monoclinic Ba2 O28 Si1 Te8 (P2<sub>1</sub>/c)
functional: ML-r²SCAN
bulk modulus: 101 GPa